formula  symmetry  system  theory  IP [eV]
monoclinic HgAs2S4  P21/c  (110) facet  ML-r²SCAN+rVV10  5.89
orthorhombic ZnSrS2  Pmn21  (001) facet  ML-DFT (r2SCAN)  5.47